Estimated by a model fitted to DFT

According to surrogate r²SCAN+rVV10, LiTaO$_{3}$ (11$\bar{2}$0) (lithium niobate type) with an AgMg (110) overlayer (remark: this method failed a lab check: a work of adhesion's change between two substrates) has an ideal work of separation (W$_{sep}$) of 1.33 J/m2. At the surrogate r²SCAN+rVV10 level, a tetragonal Bi$_{2}$OS$_{2}$ (001)/trigonal MgBr$_{2}$ (0001) stack shows a separation work of 0.23 J/m2. At the surrogate r²SCAN+rVV10 level, a cubic SrHg (100)/tetragonal Ni$_{2}$B (101) stack shows a separation work of 2.65 J/m2. According to surrogate r²SCAN+rVV10, R-3m PdCoO2(01-12) on Fm-3m ThN(100) has a separation work of 3.12 J/m2. At the surrogate r²SCAN+rVV10 level, a hexagonal CuS (0001)/hexagonal Pt$_{2}$Si$_{3}$ (0001) stack shows a separation work of 2.55 J/m2. At the surrogate r²SCAN+rVV10 level, a CrB-type NiB (110)/bcc Ra (110) stack shows a separation work of 2.11 J/m2. According to surrogate r²SCAN+rVV10, Fm-3m Al(111) on P-3m1 HfTe2(0001) has a separation work of 0.43 J/m2. At the surrogate r²SCAN+rVV10 level, a cubic LiBr (100)/hexagonal TlInS$_{2}$ (0001) stack shows a separation work of 0.2 J/m2. At the surrogate r²SCAN+rVV10 level, a cubic YB$_{12}$ (111)/hexagonal LiO (0001) stack (remark: this method failed a lab check: work of separation) shows a separation work of 1.11 J/m2. According to surrogate r²SCAN+rVV10, a rock-salt PaAs (100)/A15 Nb$_{3}$Au (100) stack has a separation work of 2.85 J/m2. At the surrogate r²SCAN+rVV10 level, a cubic CoAl (110)/tetragonal ZnSnAs$_{2}$ (110) stack (remark: this method failed a lab check: work of separation) shows a separation work of 1.97 J/m2. At the surrogate r²SCAN+rVV10 level, Pm-3m TiTc(110) on I4/mmm NbGa3(112) shows a separation work of 4.22 J/m2.